Formula  Theory  Remark  Young's modulus [GPa]
amorphous AsSbTeSe (atomic ratio As:Sb:Te:Se = 54:8:24:14)  ML-r2SCAN+rVV10  a learned potential made the glass  21.4
amorphous Zn50Zr50 oxide  ML-r2SCAN+rVV10  a learned potential made the glass  117
amorphous Zr56Si44 oxide  ML-r2SCAN+rVV10  a learned potential made the glass  97
amorphous CaSiB (atomic ratio Ca:Si:B = 75:9:16)  ML-DFT (r2SCAN)  a learned potential made the glass; the modulus is about 15% above a fully relaxed glass's  22.4
amorphous NbSiSbS (atomic ratio Nb:Si:Sb:S = 24:9:42:25)  ML-r2SCAN+rVV10  a learned potential made the glass  49.6
amorphous Zr94N6 oxide  ML-r2SCAN+rVV10  a learned potential made the glass  139
a-Al-Ba-Si-O (cation ratio Al:Ba:Si = 51:36:13)  ML-r2SCAN+rVV10  a learned potential made the glass  65
amorphous Ti73Sr27 oxynitride with 35% N  ML-r2SCAN+rVV10  a learned potential made the glass  108
amorphous SiTeS (atomic ratio Si:Te:S = 31:59:10)  ML-r2SCAN+rVV10  a learned potential made the glass  15.6
Ti-Hf-Y metallic glass (25 at.% Hf and 24 at.% Y, balance Ti)  ML-DFT (r2SCAN)  a learned potential made the glass; the modulus is about 15% above a fully relaxed glass's  61
amorphous Ba78Si22 oxynitride with 21% N  ML-r2SCAN+rVV10  a learned potential made the glass  45.4
amorphous Si₂₂.₆₈P₈.₃₁Ge₀.₉₆O₆₈.₀₅  ML-r2SCAN+rVV10  a learned potential made the glass  60
amorphous Ge38Si28Co34  ML-r2SCAN+rVV10  a learned potential made the glass  118
amorphous Ta₁₄.₄In₁₂.₆Zn₉O₆₄  ML-r2SCAN+rVV10  a learned potential made the glass  99
amorphous GaSe₉  ML-r2SCAN+rVV10  a learned potential made the glass  14.5
amorphous Ge–W–O–N (18.9 at.% Ge, 14.8 at.% W, 34.5 at.% O and 31.8 at.% N)  ML-r2SCAN+rVV10  a learned potential made the glass  85